Predictions of a model fitted to DFT

Compound; Symmetry; System; Theory; Remark; Result
Cs3AlAs2; P21/c; -; ML-r²SCAN and r²SCAN+rVV10; -; low-frequency dielectric constant 10.6
triclinic Ba2Ca2Sb4O13; #2; (10-2) surface; ML-r²SCAN; -; surface energy γ 0.72 J/m^2
Ni71N29 glass (at.%); -; -; ML-r²SCAN; "a learned potential made the glass; the modulus is about 15% above a fully relaxed glass's"; elastic modulus (E) 114 GPa
Os(0001) on KCl(001) (rock salt structure); -; -; ML-r²SCAN+rVV10; this method failed a lab check; W_sep 0.44 J/m^2